This document contains no calculations or measurements, only machine-learned estimates of what each named method would give. Some random noise has been added.

[surrogate HSE06] The binding energy (energy released when two neutral defects form a neutral pair) for a single Hf interstitial and an extra O atom between lattice sites in adjacent positions in the La2O3 (P-3m1) lattice is 4.4 eV.
In the case of Te substituting for Ge at the interface of HfGe2 on Ge(001) (remark: an idealized interface), the segregation energy (minimum dopant energy over interface sites minus its energy within the semiconductor) from surrogate r2SCAN is -3.1 eV.
Within surrogate r2SCAN, the segregation energy (negative when the best interface site is more stable than a site inside the semiconductor) for Be at a site normally held by Ge sitting between the CuAl2 (relaxed from COD 9012196) film and the Ge(110) surface (remark: an idealized interface) comes to -0.32 eV.
The work of separation (relaxed, with the impurity staying on whichever surface gives the lower energy) for the Ni(001)/HfO2(001) (baddeleyite structure) stack with Cl at 11.4 atoms per nm² between the layers (remark: not checked against measurements), according to surrogate r2SCAN, is 0.3 J/m².
In surrogate r2SCAN+rVV10, the relaxed separation work (lower of the values for leaving the impurity on the film or on the substrate) associated with the W(110)/cubic perovskite-type SrMoO3(110) stack with a sheet density of 9.0e14 Si atoms per cm² between the layers (remark: this method has passed no lab check, and failed one on pairs that react) is about 2.2 J/m2.
Based on surrogate HSE06, the pair binding energy (neutral charge states, negative if unbound) for a single O vacancy in quartz-type GeO2 after capturing the Cr_i defect is estimated at about 2.6 eV.
For reference, the surrogate HSE06 neutral complex binding energy for the nearest-neighbour configuration of an interstitial Li atom and the H_N substitutional defect in wurtzite AlN is about 2.98 eV.
